Estimated by a model fitted to DFT

Calculations on LaMg2(110) [Fd-3m] on a GaN(110) [F-43m] substrate with ML-r2SCAN+rVV10 (remark: this method failed a lab check: work of separation) yield a work of separation of 2.4 J/m².

With ML-r2SCAN+rVV10, we obtain for MoP2(010) [Cmc21] on a MgBr2(0001) [P-3m1] substrate (remark: this method failed a lab check: work of separation) a work of separation of 0.2 J/m².

Calculations on Pd(100) [Fm-3m] on a SiO2(100) [P41212] substrate with ML-r2SCAN+rVV10 (remark: this method failed a lab check: work of separation) yield a work of separation of 2.1 J/m².

With ML-r2SCAN+rVV10, we obtain for CaTi2O4(010) [Cmcm] on a Ti3AlC(111) [Pm-3m] substrate a work of separation of 3.8 J/m².

Calculations on P63/mmc Ru(0001) on R-3m NaInSe2(10-14) with ML-r2SCAN+rVV10 (remark: this method failed a lab check: work of separation) yield a work of separation of 1.7 J/m².

Calculations on CdZnTe2(112) [P-4m2] [zincblende (110)] on a MgF2(110) [P42/mnm] substrate with ML-r2SCAN+rVV10 yield a work of separation of 0.5 J/m².

With ML-r2SCAN+rVV10, we obtain for PdCu3(100) [Pm-3m] on a Bi2Sn2O7(110) [Fd-3m] substrate (remark: this method failed a lab check: work of separation) a work of separation of 0.9 J/m².

Calculations on LaCuO3(11-20) [R-3c] on a Cr2O3(01-12) [R-3c] substrate with ML-r2SCAN+rVV10 (remark: this method failed a lab check: work of separation) yield a work of separation of 1.3 J/m².

Calculations on HoTl(100) [Pm-3m] on a LaCuO3(01-12) [R-3c] substrate with ML-r2SCAN+rVV10 yield a work of separation of 6.6 J/m².

Calculations on P213 CoSi(110) on P63/mmc Tm(0001) with ML-r2SCAN+rVV10 yield a work of separation of 3.9 J/m².

With ML-r2SCAN+rVV10, we obtain for P63/mmc V2GaC(0001) on Pnma Ca2Ge(001) (remark: this method failed a lab check: work of separation) a work of separation of 2.2 J/m².

Calculations on Co(100) [Fm-3m] on a TaIr3(111) [Pm-3m] substrate with ML-r2SCAN+rVV10 yield a work of separation of 4.6 J/m².

Calculations on RuAl(100) [Pm-3m] on an YCo5(0001) [P6/mmm] substrate with ML-r2SCAN+rVV10 yield a work of separation of 4.5 J/m².

Calculations on ScS(100) [Fm-3m] on a V3Sb(100) [Pm-3n] substrate with ML-r2SCAN+rVV10 yield a work of separation of 1.8 J/m².

With ML-r2SCAN+rVV10, we obtain for Pm-3m Mg3NF3(100) on I-42d CdSnAs2(100) a work of separation of 0.5 J/m².

With ML-r2SCAN+rVV10, we obtain for Pt2Si(100) [I4/mmm] on a CaP(10-10) [P-62m] substrate (remark: this method failed a lab check: work of separation) a work of separation of 2.3 J/m².

Calculations on LaPb3(111) [Pm-3m] on a Ti3AlC(111) [Pm-3m] substrate with ML-r2SCAN+rVV10 yield a work of separation of 2.3 J/m².

Calculations on Cmcm La3TaO7(100) on I-42m Cu2HgGeS4(001) with ML-r2SCAN+rVV10 yield a work of separation of 1 J/m².

Calculations on AuZn(100) [Pm-3m] on a BaF2(111) [Fm-3m] substrate with ML-r2SCAN+rVV10 (remark: this method failed a lab check: work of separation) yield a work of separation of 0.5 J/m².

Calculations on SiO2(01-11) [P3221] on a Rb2PtCl6(100) [Fm-3m] substrate with ML-r2SCAN+rVV10 yield a work of separation of 0.2 J/m².

Calculations on P4/mmm CoPt(001) on R3m KBrO3(11-20) with ML-r2SCAN+rVV10 (remark: this method failed a lab check: work of separation) yield a work of separation of 3.6 J/m².

Calculations on Pm-3m Ni3Si(100) on Fd-3m Si(100) with ML-r2SCAN+rVV10 (remark: this method failed a lab check: work of separation) yield a work of separation of 3.9 J/m².

With ML-r2SCAN+rVV10, we obtain for Pd2Si(11-21) [P-62m] on a MoTe2(001) [P21/m] substrate a work of separation of 0.9 J/m².

With ML-r2SCAN+rVV10, we obtain for MgCu2(110) [Fd-3m] on a Mo5Ge3(110) [I4/mcm] substrate a work of separation of 3.3 J/m².

Calculations on Zr5Ge3(10-10) [P63/mcm] on a NdPt2(110) [Fd-3m] substrate with ML-r2SCAN+rVV10 yield a work of separation of 4.1 J/m².

With ML-r2SCAN+rVV10, we obtain for NbO(100) [Pm-3m] on a PrMg2(110) [Fd-3m] substrate a work of separation of 2.5 J/m².

With ML-r2SCAN+rVV10, we obtain for Ru2Si(010) [Pnma] on a K(100) [Im-3m] substrate a work of separation of 1.3 J/m².

With ML-r2SCAN+rVV10, we obtain for the interface between RuAl(110) and CoSi(110) (FeSi type) (remark: this method has passed no lab check, and failed one on pairs that react) a work of separation of 3.8 J/m².

Calculations on Cu3Au(111) on Sb2O3(100) (valentinite structure) with ML-r2SCAN+rVV10 (remark: this method failed a lab check: a work of adhesion's change between two substrates) yield a work of separation of 0.5 J/m².

Calculations on Pt3Si(110) [C2/m] on a Mo5Ge3(110) [I4/mcm] substrate with ML-r2SCAN+rVV10 yield a work of separation of 3.9 J/m².

Calculations on CsPbBr3(110) [Pm-3m] on a GaSb(110) [F-43m] substrate with ML-r2SCAN+rVV10 yield a work of separation of 0.4 J/m².

Calculations on CoAl(110) [Pm-3m] on a SrZrO3(100) [Pm-3m] substrate with ML-r2SCAN+rVV10 (remark: this method failed a lab check: work of separation) yield a work of separation of 1.7 J/m².